compound, space group, theory, remark, result
a-HfO2 covered by largely disordered Be3Pt, -, ML-r2SCAN, a learned potential made the glass; this method failed a lab check, "effective gate work function φ_m,eff 3.83 eV"
MnYKSe3, Cmcm, ML-HSE06, -, predicted E_g 2.92 eV
In2WNi5, I4/mmm, ML-r2SCAN, -, bulk modulus 174 GPa
BeCl2·4H2O, P21/c, ML-HSE06, -, predicted E_g 6.95 eV
CoNaCs2Cl6, Pmma, ML-r²SCAN+U+rVV10, -, m_e* 13.0 m₀
(0001)-oriented Ru2MgTe5 surface, P-3, ML-r²SCAN+rVV10, -, surface energy 0.67 J/m2
HgZn3Ge4F16, Cm, ML-r2SCAN, -, m_e* 1.62 m₀
TiMn2Co3O9, P-3m1, ML-r²SCAN+U and HSE06, -, ε_inf 6.87
GaCdNaF6, Pmn21, ML-r2SCAN, -, hole effective mass 8.9 m₀
"a-Al–Mg–O–N (25.7 at.% Al, 20.2 at.% Mg, 44.9 at.% O and 9.2 at.% N)", -, ML-r²SCAN+rVV10, a learned potential made the glass, energy of formation ΔE_f -2.74 eV per atom
CaSiTe3, P-1, ML-r²SCAN and r²SCAN+rVV10, -, low-frequency dielectric constant 11.2
amorphous Ba54In29Si17 oxide, -, ML-r²SCAN+rVV10, a learned potential made the glass, modulus of elasticity 51.1 GPa